Wherever a method is named below, the value is a machine-learned estimate of what it would give, not a calculation or measurement. Some random noise has been added.

For the defect in silicon made by adding an extra Pd atom between lattice sites to a vacancy whose nearest neighbours include four Mg, we find the ML-HSE06 capture energy (drop in energy on adding one neutral interstitial to the neutral cluster) to be 2.97 eV.
The short answer is that the ML-HSE06 pairwise binding energy for SiGe with Sc at an interstitial site sitting right next to a single vanadium interstitial (remark: all defects neutral) is about 1.4 eV.
Method: ML-HSE06; property: pair binding energy (neutral charge states, negative if unbound); structure: the nearest-neighbour configuration of Au on the Si sublattice and Fe on the Si sublattice in SiGe; value: 0.4 eV.
This section concerns the Cu_Si substitutional defect next to a vacancy left by a missing Ge atom in SiGe (remark: all defects neutral), whose pair binding energy in ML-HSE06 is 0.98 eV.
The ML-HSE06 number for the pairwise binding energy of SiGe (F-43m) containing F at a site normally held by Si and the W_i defect as nearest neighbours (remark: all defects neutral) is 2.38 eV.
The ML-HSE06 number for the neutral complex binding energy of a defect pair in germanium with substitutional Se next to substitutional P on the Ge site is 1.2 eV.
The ML-HSE06 neutral complex binding energy for the nearest-neighbour pair of a single Ta atom replacing Ge and the Hf_i defect in SiGe (F-43m) is 1.3 eV.
Our ML-HSE06 estimate of the stepwise interstitial binding energy for an extra Co atom between lattice sites added to a monovacancy with three N substituted in its first shell in Si (remark: all defects neutral) is about 1.20 eV.
Property: pair binding energy (neutral charge states, negative if unbound); system: an extra Na atom between lattice sites in the first coordination shell of a single Zr interstitial in Si; ML-HSE06 value: about 0.9 eV.
When the defect in silicon made by adding S at an interstitial site to a complex of one vacancy and one In on adjoining lattice sites is treated with ML-HSE06, the attachment energy (one extra neutral interstitial joining a neutral cluster, positive if bound) is about 4.9 eV.
ML-HSE06 puts the binding energy of the added interstitial for an interstitial Ru atom added to the CV complex in silicon (remark: all defects neutral) at 4.25 eV.
Based on ML-HSE06, the neutral-pair binding energy for Ca occupying one Ge site directly beside Br substituting for Ge in SiGe, ordered as zinc blende (the real alloy is random) is estimated at 1.9 eV.
ML-HSE06 | the first-neighbour pair formed by a single Mn atom replacing Ge and interstitial Fe in SiGe, ordered as zinc blende (the real alloy is random) | neutral binding energy (referenced to the two isolated neutral defects, positive if pairing is favoured) | about 2.2 eV
Within the ML-HSE06 approximation, the cluster binding energy (isolated neutral vacancy and dopants minus the neutral cluster) for the vacancy-centred Bi2C2V cluster in Si (Fd-3m) takes the value 5.0 eV.
Turning to the Al_i defect added to the vacancy-centred Be4V cluster in silicon, the ML-HSE06 neutral-interstitial binding energy amounts to 2.9 eV.
The ML-HSE06 data give the interstitial trapping energy for Al at an interstitial site held at a vacancy whose nearest neighbours include one Be in Si (remark: all defects neutral) as 5.5 eV.
With the ML-HSE06 functional, the total complex binding energy (summed formation energies of the neutral constituents minus that of the neutral cluster) for the Sn2Te2V cluster in Si works out to 7.06 eV.
Next is interstitial Mo attached to a vacancy with one Sn on neighbouring lattice sites in silicon (remark: all defects neutral), where ML-HSE06 puts the stepwise interstitial binding energy at 2.5 eV.
